Provenance: each value below was estimated by a machine-learned model emulating the named method, and none was calculated or measured. Some random noise has been added.

[surrogate HSE06] The pair binding energy (energy of the isolated neutral defects minus that of the neutral pair) for Sn occupying one Ge site immediately neighbouring Na occupying one Ge site in SiGe is 0.1 eV.
The entry for substitutional Se on the Si site at the interface between ZrC and Si(111) (remark: an idealized interface) records the surrogate r2SCAN interfacial segregation energy as -3.3 eV.
With surrogate HSE06, the binding energy (neutral pair relative to its separate neutral parts, positive if bound) for LaAlO3 (R-3c) with Mn occupying one La site sitting right next to Co substituting for Al is about 0.8 eV.
Question: For the first-neighbour pair formed by the Li interstitial and substitutional Zn on the Si site in 3C-SiC, what is the neutral binding energy (referenced to the two isolated neutral defects, positive if pairing is favoured) in surrogate HSE06? Answer: 2.5 eV.
In surrogate HSE06, the neutral-interstitial binding energy associated with a single N interstitial bound to a single Ga4V defect in Si is 3.90 eV.
The pairing energy (isolated neutral defects minus neutral pair, positive if bound) that surrogate HSE06 assigns to C (Fd-3m) with Sb occupying one C site sitting right next to one Mn atom in an interstitial position is about 1.4 eV.
Going by surrogate HSE06, the pair dissociation energy (energy needed to split the neutral pair into isolated neutral defects) for the V_Ga defect and substitutional Cu on the Ga site on neighbouring sites in zinc-blende GaP should be 0.60 eV.
The value we adopt for the surrogate HSE06 binding energy (energy released when two neutral defects form a neutral pair) of an interstitial Hf atom in the first coordination shell of interstitial Mo in CdTe (F-43m) is about 2.1 eV.
The work of separation after relaxation for Ta(110) on bixbyite-type In2O3(110) with S at 0.33 monolayer coverage where the two meet (remark: not checked against measurements), according to surrogate r2SCAN, is about 1.7 J/m2.
For a substitutional Te atom at the plane of contact between VGe2 and SiGe(001) (remark: an idealized interface), the segregation energy per atom (most stable interface position minus a position inside the semiconductor) at the surrogate r2SCAN level of theory is about -2.1 eV.
Surrogate r2SCAN puts the work of separation after relaxation for an interface holding 0.56 ML of P between Ga(010) and TiO2(110) (rutile structure) (remark: not checked against measurements) at 0.6 J/m².
